Calculated results with some random noise added

monoclinic HfO2 (P21/c, No. 14), sulfur substituting for oxygen paired with niobium substituting for hafnium by approximate HSE06 (remark: some electrons of Nb_Hf–S_O(-2) may be the host's own; a level of Nb_Hf–S_O may be missing) → binding energy (positive if they attract) (Nb_Hf(-1) + S_O(-1) → Nb_Hf–S_O(-2)) 0.42 eV
HfZrO4 (Pc, No. 7), interstitial hydrogen paired with a missing zirconium atom, alloy with ordered site occupancy by approximate HSE06 (remark: the host may rearrange around v_Zr–H_i(0); v_Zr(0) can rearrange into a lower defect; the host may rearrange around v_Zr(0); v_Zr can rearrange into a lower defect) → binding energy (positive if they attract) (between neutral defects) 5.89 eV
bixbyite Y2O3, zirconium substituting for yttrium paired with calcium substituting for yttrium by approximate HSE06 → binding energy (positive if they attract) (Ca_Y(-1) + Zr_Y(-1) → Ca_Y–Zr_Y(-2)) -0.11 eV
monoclinic Ga2O3, lithium substituting for gallium paired with calcium substituting for gallium by approximate HSE06 → binding energy (positive if they attract) (between neutral defects) 1.43 eV
baddeleyite (ZrO2), niobium substituting for zirconium paired with germanium substituting for zirconium by approximate HSE06 → binding energy (positive if they attract) (Ge_Zr(-2) + Nb_Zr(0) → Ge_Zr–Nb_Zr(-2)) 0.37 eV
GaN, silicon substituting for gallium paired with iron substituting for gallium by approximate HSE06 → binding energy (positive if they attract) (Fermi level at mid-gap) 0.31 eV
GaAs, selenium substituting for arsenic paired with beryllium substituting for gallium by approximate HSE06 → binding energy (positive if they attract) (between neutral defects) 1.33 eV
diamond cubic Si (Fd-3m), Te on Si's site next to interstitial O by approximate HSE06 → binding energy (positive if they attract) (Te_Si(+1) + O_i(0) → Te_Si–O_i(+1)) -0.17 eV